Surrogate-model predictions for possibly hypothetical materials (not first-principles results):

[ML-r2SCAN] Sr4Ag2O [I4/mmm]: plasmonic quality −ε1/ε2 at 633 nm = 0.92